At the ML-HSE06 level, Y₁₆Pb₁₅SiO₅₆ [R3̄m, no. 166] shows an estimated band gap in the presence of spin-orbit coupling of 2.49 eV.

According to ML-r2SCAN+U, In₃FeO₆ [Cmmm, no. 65] has a hole DOS effective mass of 5.8 m0.